Values estimated by a neural network for known or invented materials (not first-principles results).

β-(Al₀.₃₇₅Ga₀.₆₂₅)₂O₃/β-Al₀.₇₅In₀.₂₅GaO₃ heterostructure, (010) orientation, at the in-plane lattice constant of β-Al₀.₂₅Ga₁.₇₅O₃ by an ML model of a dielectric-dependent hybrid+SOC (remark: this method failed a lab check) -> hole barrier from the first layer into the second 0.00 eV
SrZnC₂O₆ (R3̄), Srᵢ by ML-HSE06 (remark: further charges may be stable) -> transition level above valence band (+1/0) 4.36 eV
(311̄) ordered Ba₀.₂₅Sr₀.₂₅Ca₀.₅S surface (P2/m), from the bulk band edges by ML-r²SCAN+rVV10 -> ionization energy 4.72 eV
amorphous 58.5SiO₂·39SrO·2.6La₂O₃ by an ML model of a learned potential -> density 3.46 g/cm³
a-(ZrO₂)₀.₉₄(SiO₂)₀.₀₆ by ML-r²SCAN with HSE06's shift (remark: a learned potential made the glass; this method failed a lab check) -> estimated Tauc gap 5.10 eV
(001) magnesium tellurite surface (P2₁/m), from the bulk band edges by ML-HSE06 -> ionization energy 6.17 eV
amorphous Sc42Si36Al22 oxynitride with 33% N by ML-r²SCAN (remark: a learned potential made the glass) -> formation energy -2.61 eV/atom
Au (001) on fluorite-structured SrF₂ (111) by ML-r²SCAN+rVV10 with HSE06 band edges -> electron barrier 4.38 eV
tetragonal Rb₂HgO₂ (001) covered by tetragonal FeGa₃ (001) by ML-r²SCAN+rVV10 with HSE06 band edges -> valence offset (film less substrate) 2.13 eV
tetragonal CuInSe₂ (110) covered by cubic ZnRh₂O₄ (100) by ML-r²SCAN+rVV10 with HSE06 band edges -> valence offset (film less substrate) -0.67 eV
Cd2Ge2Sb3As (C2), (100) surface by ML-r²SCAN+rVV10 -> surface energy 0.61 J/m2
UTl₄Se₄ (C2/m) by ML-r²SCAN and r²SCAN+rVV10 -> static dielectric constant 22.1
Gd₄HO₂ (P4̄2m) by ML-r²SCAN+rVV10 -> shear modulus 34.5 GPa
hexagonal MoP (101̄1) contact to cubic NaBr (100) by ML-r²SCAN+rVV10 with HSE06 band edges (remark: this method failed a lab check) -> electron barrier 1.53 eV
V₂Na₂Cs₃FrO₈ (P2₁/m) by ML-r²SCAN -> bulk modulus 34.5 GPa
1L TiS₃ on an Al (110) electrode by ML-r²SCAN+rVV10 with HSE06 band edges (remark: this method failed a lab check) -> electron barrier 0.12 eV
Hf₃Ge₂/CdSe (0001) interface by ML-r²SCAN -> interface energy -0.12 J/m²
Ni₄Hf₃Ge₂As₂ (I4̄2m) by ML-r²SCAN (remark: without LO-TO splitting) -> highest zone-center phonon frequency 282 cm-1
cubic InP (110) covered by orthorhombic PbBr₂ (001) by ML-r²SCAN+rVV10 with HSE06 band edges -> valence offset (film less substrate) -1.70 eV
(1̄12) LiRb₃P₂O₇ surface (P1̄), from the bulk band edges by ML-r²SCAN -> ionization energy 5.33 eV
W₄HfC₅ (Amm2), V_C×, at the C-rich extreme by ML-r²SCAN -> formation energy 1.56 eV
lutetium sulfide (P6₃/mmc) by ML-r²SCAN -> static dielectric constant 12.5
Sn₂CoLa₃ (Cmcm) by ML-r²SCAN -> phonon-limited resistivity at 300 K 174 μΩ cm
CuP4 (P21/c) by ML-HSE06 -> electronic permittivity 11.3
H33C26SN3O3 (P1), at 300 K by ML-r²SCAN+rVV10 -> isotopically pure lattice thermal conductivity 1.36 W/(m K)
a-P₃₆Te₂₇S₃₇ by ML-r²SCAN+rVV10 (remark: a learned potential made the glass) -> density 3.51 g/cm³
amorphous Cu₅₉Y₄₁ alloy by ML-r²SCAN (remark: a learned potential made the glass; the modulus is about 15% above a fully relaxed glass's) -> Young's modulus 50.6 GPa
Cu₆Ca₂P₅ (I4/mmm) by ML-r²SCAN -> bulk modulus 106 GPa
β-Al1.25Ga0.75O3/β-Al0.75In0.5Ga0.75O3 on β-Al0.25Ga1.75O3(010) by an ML model of a dielectric-dependent hybrid+SOC (remark: this method failed a lab check) -> electron barrier from the first layer into the second -1.41 eV
NpAc₃Na₄S₈ (P1̄) by ML-r²SCAN+rVV10 -> mean electron effective mass 0.94 m_e
HgAsS₂Br (P2₁/m) by ML-HSE06 -> estimated band gap 1.78 eV
InCo₄CuSe₈ (F4̄3m), Sb_Se by an ML model of the study of a defect (r²SCAN, against HSE06's band edges) (remark: further charges may be stable) -> defect's formation energy in mid-gap, under the growth that favours it 1.32 eV